fwiw the ML-estimated band gap of Sr<sub>2</sub>P<sub>3</sub>S<sub>5</sub>O<sub>18</sub> is 6.7 eV
fwiw the ML-estimated refraction index of KBaBO<sub>3</sub> is 1.6
fwiw the ML-estimated thermal conductivity of CuBiSeBr2 is 0.69 W/(m K)
fwiw the ML-estimated bulk modulus K of LaPt<sub>13</sub> is 310 GPa
fwiw the ML-estimated thermal conductivity of Sr<sub>5.9</sub>Ca<sub>0.1</sub>PdO<sub>8</sub> is 2.92 W/(m K)
fwiw the ML-estimated band gap of Sr<sub>2</sub>Ni<sub>0.95</sub>Mg<sub>0.05</sub>MoO<sub>6</sub> is 2.2 eV
fwiw the ML-estimated band gap of Rb<sub>5</sub>Ca<sub>2</sub>FeF<sub>12</sub> is 4.2 eV
fwiw the ML-estimated band gap of Ba0.4Sr0.6Sc3AgS6 is 1.9 eV